Estimated by a model fitted to DFT

[ML-HSE] monoclinic HfO2 (space group P21/c, no. 14), B-Br pair (B_Hf–Br_O) (remark: shallow levels aren't counted): transition level above valence band (0/-1) = 5.1 eV